Rough figures, taken from calculations and perturbed at random.

Entry for YOBr on MoSi2N4: approximate r²SCAN+rVV10 with HSE06 band edges electron barrier from the lower sheet into the upper = 1.20 eV.
Using approximate dielectric-dependent hybrid with spin–orbit coupling, we find that the hole barrier from the first layer into the second for a BaSnO$_3$/SrHfO$_3$ heterostructure, pseudomorphic on BaSnO$_3$(001) is -0.28 eV.
At the approximate dielectric-dependent hybrid with spin–orbit coupling level, the electron barrier from the first layer into the second for an AgTa$_{0.25}$Nb$_{0.75}$O$_3$/Sr$_{0.5}$Pb$_{0.5}$TiO$_3$ heterostructure, pseudomorphic on GdScO$_3$(001) (remark: this method failed a lab check: barrier for electrons) is about 0.47 eV.
The approximate r²SCAN+rVV10 with HSE06 band edges functional places the electron barrier for Fm-3m LaS(100) on Pm-3m SrZrO3(100) (remark: this method failed a lab check: a barrier's change between two metals on one substrate) at 0.2 eV.
Estimated segregation energy (from the interior of Si0.75Ge0.25) for Be in place of Ge or Si at the interface of Si0.75Ge0.25 on Si(001) (1.69×10¹⁴ per cm²) (remark: the alloy is an ordered stand-in) (approximate HSE06): 0.1 eV.
If approximate HSE06 is used for a nearest-neighbor $\mathrm{Ta_{Hf}}$–$\mathrm{V_{Hf}}$ pair in hafnium zirconium oxide HfZrO$_4$ (Pc, ordered mixed crystal) (remark: the host may rearrange around Ta_Hf–v_Hf(+1); the host may rearrange around Ta_Hf–v_Hf(0)), the resulting transition level below conduction band (+1/0) is 3.45 eV.
We consider Mg on Hf's site next to Mg on Hf's site in HfZrO4 (Pc, an ordered alloy) (remark: the host may rearrange around Mg_Hf–Mg_Hf(0); the host may rearrange around Mg_Hf–Mg_Hf(-2)), for which the approximate PBE0 transition level above valence band (0/-2) is about 2.11 eV.
For a system consisting of oxygen-vacancy-assisted migration of oxygen-site sulfur in rhombohedral AlLaO$_3$ (q=+2), the approximate r²SCAN migration barrier (in all three dimensions) is about 0.81 eV.
For a nearest-neighbor $\mathrm{Cu_{Zn}}$–$\mathrm{N_{O}}$ pair in B4 ZnO, approximate HSE06 gives the binding energy (positive if they attract) (between neutral defects) as about 0.28 eV.
Applied to C on N's site next to O on N's site in Si2N2O (Cmc21) (remark: C_N–O_N(0) has rearranged away from the named sites), approximate HSE06 gives the transition level above valence band (0/-2) as about 5.41 eV.
Approximate HSE06 | Si migration by the interstitial mechanism in GaN (P63mc, wurtzite, charge +2) (remark: In r2SCAN a form with the displaced host atom further from the guest, or the host further rearranged, lies up to 0.3 eV below the lowest compact form) | migration barrier (within the (0 0 1) plane) | about 0.81 eV
Note on amorphous Ti$_{0.7}$Sm$_{0.3}$O$_{1.85}$ on 4H-SiC (remark: a learned potential made the glass; 4f levels left out): hole barrier with approximate r²SCAN with hybrid band edges is about 2.28 eV.
For W migration by the vacancy mechanism in Au (Fm-3m, fcc, on Au's site, paired with a vacancy of Au), the activation energy of diffusion expected from approximate r²SCAN is 2.0 eV.
Going by approximate r²SCAN, the segregation energy (from the interior of Si) for substitutional Te on the Si site at the GaP/Si(001) interface (impurity sheet density 0.84×10¹⁴ cm⁻²) should be 0.0 eV.
